Estimates, from a fitted model

Columns: ML-estimated lattice constant a [nm]; ML-estimated hardness [GPa]; ML-estimated rigidity modulus [GPa]
BaBr₄ [#139] is 0.808, 0.465, 7.0
Mg₂MnIr₅C₂ [#127] is 0.715, 7.8, 94
Ba₀.₉₈Dy₀.₀₂Sn₃ [#194] is 0.787, 1.18, 16.7
BaEu₂MnO₅ [#127] is 0.738, 7.3, 55
Cu1.35Mn0.71As0.893P0.047 [P4/nmm] is 0.5975, 2.57, 33.1
LaCuSbO [#129] is 0.4130, 3.90, 32.4
ReH₈Br₆P₂ [#128] is 1.007, 1.10, 5.8
Co₂Ti₁.₉Sn₀.₁ [#225] is 0.4494, 6.7, 63
SrGePt3 [P4/nmm] is 0.5379, 4.24, 48.0
Ni5GeSi [P4/mmm] is 0.3804, 4.55, 81
NbVNi₂ [#225] is 0.3969, 5.00, 70
CeAsPd2.99Mg0.01 [Pm-3m] is 0.4911, 3.70, 36.7
DyZn₂Ge₂ [#139] is 0.4164, 3.11, 37.7
SrAu₂F₈ [#97] is 0.744, 1.69, 9.9
Ba₂Eu₂Ti₂Ni₂O₁₁ [#123] is 0.4085, 9.0, 76
Tl₄HgCl₀.₃Br₅.₇ [#128] is 0.908, 0.287, 7.3